Machine-learning estimates, not calculations

Crystal; Method; Remark; Ideal work of separation [J/m²]
Ni2Ge(100) on a ZnTe(110) substrate; ML-predicted r²SCAN+rVV10; this method failed a lab check: work of separation; 1
YPt2(110) on a ZnTe(110) substrate; ML-predicted r²SCAN+rVV10; this method failed a lab check: work of separation; 1.25
P-6m2 TaN(10-10) on Im-3m Mo(111); ML-predicted r²SCAN+rVV10; -; 2.95
NbAs(001) on an YbPd(110) substrate; ML-predicted r²SCAN+rVV10; -; 2.71
Cmcm YSi(010) on P-3m1 HfTe2(0001); ML-predicted r²SCAN+rVV10; -; 1.21
Si(100) on a GdNbO4(010) substrate; ML-predicted r²SCAN+rVV10; -; 1.11
SnS(100) on a KBiS2(11-20) substrate; ML-predicted r²SCAN+rVV10; -; 0.36
C2/m Nb2Se(001) on I-42m Zr3GeO8(001); ML-predicted r²SCAN+rVV10; this method failed a lab check: work of separation; 1.11
Pb(001) on SrMoO4(112) (scheelite structure); ML-predicted r²SCAN+rVV10; this method failed a lab check: a work of adhesion's change between two substrates; 0.4
hexagonal NbN(10-10) on a SrHBr(001) substrate; ML-predicted r²SCAN+rVV10; this method failed a lab check: work of separation; 0.36
Pm-3m TmIn3(100) on R3m Ga3PO7(11-20); ML-predicted r²SCAN+rVV10; this method failed a lab check: work of separation; 2.75
P63/mmc Hf(10-10) on P-3m1 Mg3Sb2(01-11); ML-predicted r²SCAN+rVV10; this method failed a lab check: work of separation; 1.88
CuAu3(110) on an Ag(111) substrate; ML-predicted r²SCAN+rVV10; -; 2.26
Nb2B3(010) on a TaSe3(001) substrate; ML-predicted r²SCAN+rVV10; -; 2.4
Pm-3m Ti3InN(110) on Pm-3m MgPd(100); ML-predicted r²SCAN+rVV10; -; 4.07
PdS(001) on an orthorhombic BaTiO3(100) substrate; ML-predicted r²SCAN+rVV10; -; 1.04
Fe3Si(100) on a V3B2(201) substrate; ML-predicted r²SCAN+rVV10; -; 4.79
AlTi4N3(0001) on a SrTiO3(100) substrate; ML-predicted r²SCAN+rVV10; this method failed a lab check: work of separation; 3.09
KLaO2(10-14) on a SrWO4(112) substrate; ML-predicted r²SCAN+rVV10; -; 0.86
cubic C(111) on a KBr(110) substrate; ML-predicted r²SCAN+rVV10; -; 0.32
PdCoO2(0001) on a β-W(110) substrate; ML-predicted r²SCAN+rVV10; -; 5.89
Co2Si-structured Ni2Si(101)–Pb(001) interface; ML-predicted r²SCAN+rVV10; this method has passed no lab check, and failed one on pairs that react; 1.75
AlSb(100) on a cubic GeTe(100) substrate; ML-predicted r²SCAN+rVV10; -; 0.89
cubic ZnS(110) on a HgCdTe2(100) [zincblende (110)] substrate; ML-predicted r²SCAN+rVV10; -; 0.28
ZrB2(10-11) on a TeO2(100) substrate; ML-predicted r²SCAN+rVV10; this method failed a lab check: work of separation; 1.59
CuInSe2(101) on a SrMg2As2(10-11) substrate; ML-predicted r²SCAN+rVV10; -; 0.65
NbP(001) on a CsH(100) substrate; ML-predicted r²SCAN+rVV10; this method failed a lab check: work of separation; 1.09
LaRh2(111) on a hexagonal Co(10-10) substrate; ML-predicted r²SCAN+rVV10; -; 2.81
P-62m CaAgAs(10-10) on Pbcn AlTaO4(001); ML-predicted r²SCAN+rVV10; -; 0.98
LuIr2(100) on a rhombohedral LaAlO3(01-12) substrate; ML-predicted r²SCAN+rVV10; this method failed a lab check: work of separation; 2.63
CoPt(001) on a KPrS2(10-14) substrate; ML-predicted r²SCAN+rVV10; this method failed a lab check: work of separation; 1.51
Rh2S3(100) on a Ba2PdF6(100) substrate; ML-predicted r²SCAN+rVV10; -; 1